Estimates, from a fitted model

Columns: ML-estimated volume per atom [Å³]; ML-estimated coefficient of thermal expansion [ppm/K]
NaSiAg3 [Pa-3] | 18.57 23.1
Sr7Sc6Al2O19 | 13.79 9.0
AlSF | 15.60 11.3
Se2Bi | 27.4 14.6
NaAgGeO3 | 14.51 15.0
Na1.5Li3.5Al2P3H7NO12 | 10.06 20.1
K3ErSi2.91Ge0.09H2O10 | 13.88 14.5
LiEu2FeO6 [R-3, No. 148] | 11.10 12.8
CaNiPO4F | 11.27 11.5
YVBa2O6 | 15.34 7.8
FeBi(OF)2 | 13.12 11.7
Ca2As3Pb3BrO12 | 15.53 14.5
Au3TeS3Br [R3m, No. 160] | 24.7 17.9
H8WRu2Br2O3 | 12.58 21.1
BaFe3O5 | 13.41 10.2
W0.94Nb0.06O2.941 | 14.00 5.0
Sm3Nd5Si | 31.4 12.9
ReAgC5Br4N2O6 | 20.2 20.2
RbGd2AgS4 | 24.9 14.2
SnSeWO5F2 | 15.00 14.2
Al7Au10 | 16.46 15.7
Rb2ZnCd2Cl8 | 28.6 26.6
SrLi2MnP2O8 | 11.57 13.9
Sr2Ta0.46Co0.54O4 | 13.78 11.4
Na6Ba4Cu12Se13 | 21.9 23.1
Zr5CuAs3 | 18.40 10.1
CsNaO | 21.7 28.7
TaCuPbO4F | 13.37 9.6
KCoH4MoO6F | 11.84 20.7
Cs3ScH8F6 | 16.39 31.0
Rb3Nb5O14 | 15.31 9.2
Tm2Zn2O5 | 12.71 8.3